Predictions of a model fitted to DFT for known or invented materials (not simulated directly):

| compound | symmetry | system | theory | remark | result |
|---|---|---|---|---|---|
| Li$_{2}$CdSiO$_{4}$ | I$\bar{4}$2m | (110)-oriented surface | ML-r2SCAN+rVV10 | - | ionisation energy 6.14 eV |
| Ir(111)/rhombohedral trifluoride-type AlF$_{3}$(11$\bar{2}$0) interface | - | - | ML-r2SCAN+rVV10 with HSE06 band edges | - | n-type SBH 2.34 eV |
| CaPdF$_{4}$ | I4/mcm | - | ML-r²SCAN | - | enthalpy of formation -2.83 eV/atom |
| Sr$_{2}$HfZrSe$_{2}$S$_{4}$ | P4/m | - | ML-r2SCANh | without LO-TO splitting | highest Γ-point phonon frequency 396 cm^-1 |
| MgAt$_{2}$·2H$_{2}$O | C2/m | - | ML-r2SCAN+rVV10 | - | m$_{h}$* 0.84 m_e |
| Pd$_{2}$MnAl | Cmcm | - | ML-r²SCAN | - | Drude plasma frequency 5.76 eV |
| Be$_{2}$GeO$_{4}$ | Cmc2$_{1}$ | 300 K | ML-r²SCAN | - | lattice thermal conductivity κ$_{pure}$ of isotopically pure material 39 W m⁻¹ K⁻¹ |
| Zr5Si3 on GaN(0001) | - | - | ML-r²SCAN | - | interface energy per unit area 0.42 J m⁻² |